| crystal | symmetry | case | theory | isotopically pure lattice thermal conductivity [W/(m K)] |
|---|---|---|---|---|
| Mg(VO)2(PO4)2 | P21/c | at 300 K | ML-r2SCAN+U | 6.3 |